crystal  space group  system  functional  remark  result
Li7Ga3C18  P3m1  -  ML-r²SCAN+rVV10  -  predicted band gap 0.00 eV
V3Pd  Pm-3n  neutral vanadium vacancy (Vac_V), under vanadium-rich conditions  ML-r²SCAN  -  formation energy 2.49 eV
Sm3Tc3AlSi2  Cmc21  -  ML-r²SCAN  -  shear modulus 52 GPa
zirconium (0001) on baryte-type barium sulfate (100)  -  -  ML-r²SCAN+rVV10 with HSE06 band edges  -  electron barrier 2.42 eV
Be3ZnHg3Te13  P-1  -  ML-r²SCAN+rVV10  -  mean electron effective mass 0.61 m_e
solid solution of zirconium in ruthenium at a temperature of 600 K  -  -  ML-r²SCAN  -  free energy of segregation to grain boundaries -0.64 eV
Fm-3m LaN(100) on I-42d CdGeAs2(101), fit 2  -  -  ML-r²SCAN+rVV10 with HSE06 band edges  -  valence offset (film less substrate) -0.34 eV
HgxCd1−xTe (x = 0.5)/indium antimonide heterostructure (substrate: CdTe(001))  -  -  ML-HSE06+SOC  this method failed a lab check  hole barrier from the first layer into the second -0.36 eV